# Approximate values from a learned model for known or invented materials (not calculations)

When the (001) surface of La₃Ni₃Ga (Cmcm) is calculated with ML-r²SCAN, the work function φ is 2.73 eV.

We ran ML-r²SCAN on Ta4Re3C4 (I4/mmm) and found that its plasma energy is 4.86 eV.

When LiLa₂CrO₆ (P-1) is calculated with ML-r2SCAN+U, the effective mass of a hole (m*h) is 7.3 m₀.

When Cs7Tc3I14Br6 (R3m) is calculated with ML-r2SCAN+rVV10, the formation energy per atom is -1.10 eV per atom.

When ZnFeAl₄O₈ (F-43m) is calculated with ML-HSE, the high-frequency relative permittivity is 3.25.

We ran ML-r2SCAN+rVV10 with HSE06 band edges on hexagonal InGaO₃(11-20)/PrYO₃(100) (Pnma) (remark: 4f levels left out) and found that its valence band step from PrYO₃ to InGaO₃ is -0.51 eV.

When Zn on B's site in B3As2P (Cmc21) is calculated with an ML model of the study of a defect (r2SCAN, against HSE06's band edges) (remark: further charges may be stable), the ΔEf of the defect at midgap under optimal growth conditions for its formation is 1.24 eV.

We ran ML-r²SCAN on CoGa on Ge(110) and found that its interfacial energy is 0.84 J/m^2.